O in Ni at 750 K; ML-r2SCAN; intergranular segregation free energy -1.29 eV